Q: What does ML-r2SCAN+rVV10 with HSE06 band edges give for a RuO₂ (110) contact to SnO monolayer (remark: this method failed a lab check)?
A: The Schottky barrier Φn is 2.32 eV.

Task: estimate the ML-r2SCAN meta-GGA result for MnFeZn₆ [P-62m].
Answer: intraband plasma frequency 4.18 eV

Q: What does ML-r2SCAN meta-GGA give for the interface between Nb₅Si₃ and AlN (000-1)?
A: The interface energy is 2.77 J/m^2.

Task: estimate the ML-r2SCAN meta-GGA result for a neutral N vacancy in Ti3V2N5 [P63/mmc] (N-rich).
Answer: energy of formation 2.00 eV

Q: What does ML-HSE06 hybrid DFT give for C12H16BeK2N12O16 [C2/m]?
A: The estimated Eg is 6.13 eV.

Task: estimate the ML-r2SCAN meta-GGA result for Ca3Hf2Ti3P7 [Pm].
Answer: formation energy -1.33 eV per atom

Q: What does ML-r2SCAN meta-GGA give for V_N⁰ in Sr₃Sc₂N₄ [C2/c] (under nitrogen-rich conditions)?
A: The energy of formation is 3.62 eV.

Q: What does an ML model of the study of adsorption in HSE06+D4 (starting from r2SCAN's structures) give for the (011) surface of Nd3PaO7 [Cmcm]?
A: The OH adsorption energy (HSE06+D4) is 0.73 eV.